Estimated by a model fitted to DFT

formula	functional	remark	result
AlGaAs2(100) [zincblende (110)]/LaRhO3(001) stack	ML-r²SCAN+rVV10	-	work per unit area to separate the interface into two free surfaces 2.54 J/m²
tetragonal MoO2(001)/RbBr(100) stack	ML-r²SCAN+rVV10	this method failed a lab check: work of separation	work per unit area to separate the interface into two free surfaces 0.82 J/m²
P-6m2 WN(0001) on Pnma NiSi(111)	ML-r²SCAN+rVV10	-	work per unit area to separate the interface into two free surfaces 5.25 J/m²
Tm(0001)/Mo3B2(100) stack	ML-r²SCAN+rVV10	-	work per unit area to separate the interface into two free surfaces 4.06 J/m²
TiAl(101)/Ni3C(11-23) stack	ML-r²SCAN+rVV10	-	work per unit area to separate the interface into two free surfaces 4.52 J/m²
Ba4Sb2O(001)/LaBO3(101) stack	ML-r²SCAN+rVV10	-	work per unit area to separate the interface into two free surfaces 1.18 J/m²
Ti2GaN(0001)/HfW2(110) stack	ML-r²SCAN+rVV10	-	work per unit area to separate the interface into two free surfaces 4.5 J/m²
Nb3Te(110)/Cu6Sn5(001) stack	ML-r²SCAN+rVV10	-	work per unit area to separate the interface into two free surfaces 3.86 J/m²
RuSi(100)/CaF2(111) stack	ML-r²SCAN+rVV10	-	work per unit area to separate the interface into two free surfaces 0.55 J/m²
I4/m Nb4N5(100) on I4/mmm Ba2SnO4(001)	ML-r²SCAN+rVV10	this method failed a lab check: work of separation	work per unit area to separate the interface into two free surfaces 1.39 J/m²
P6/mmm LaGa2(0001) on P-3m1 TiTe2(0001)	ML-r²SCAN+rVV10	-	work per unit area to separate the interface into two free surfaces 1.74 J/m²
Pt2Ge(10-10)/V3Sb(100) stack	ML-r²SCAN+rVV10	-	work per unit area to separate the interface into two free surfaces 4.32 J/m²
Cd(10-10)/InGa3N4(010) [wurtzite (11-20)] stack	ML-r²SCAN+rVV10	this method failed a lab check: work of separation	work per unit area to separate the interface into two free surfaces 1.27 J/m²
TiSi2(111) (Fddd)/hexagonal Si3N4(10-10) stack	ML-r²SCAN+rVV10	this method failed a lab check: work of separation	work per unit area to separate the interface into two free surfaces 2.11 J/m²
RuO2(101)/SrGeTeO6(11-20) stack	ML-r²SCAN+rVV10	this method failed a lab check: work of separation	work per unit area to separate the interface into two free surfaces 1.42 J/m²
Pmmn RuB2(001) on Fddd TiSi2(001)	ML-r²SCAN+rVV10	-	work per unit area to separate the interface into two free surfaces 3.97 J/m²
TiSi2(001) (Cmcm)/Mo2C(111) stack	ML-r²SCAN+rVV10	-	work per unit area to separate the interface into two free surfaces 3.98 J/m²
TiSi(210)/Rb2SnCl6(100) stack	ML-r²SCAN+rVV10	this method failed a lab check: work of separation	work per unit area to separate the interface into two free surfaces 0.37 J/m²
I-4 ZnGa2S4(100) on I4/mmm Ca4As2O(001)	ML-r²SCAN+rVV10	-	work per unit area to separate the interface into two free surfaces 0.44 J/m²
Mo5Ge3(100)/Pb(100) stack	ML-r²SCAN+rVV10	-	work per unit area to separate the interface into two free surfaces 1.62 J/m²
Pt3Sn(111) on YB-ended YB2(11−21) (aluminium diboride structure)	ML-r²SCAN+rVV10	this method has passed no lab check, and failed one on pairs that react	reversible work per unit area to separate the interface into two free surfaces 3.27 J/m²
Fm-3m Au(100) on P42/ncm AuBr(001)	ML-r²SCAN+rVV10	this method failed a lab check: work of separation	work per unit area to separate the interface into two free surfaces 0.46 J/m²
TaMoN(001)/MoB2(10-14) stack	ML-r²SCAN+rVV10	-	work per unit area to separate the interface into two free surfaces 2.45 J/m²
Ru(0001)/LaGa2(0001) stack	ML-r²SCAN+rVV10	-	work per unit area to separate the interface into two free surfaces 3.85 J/m²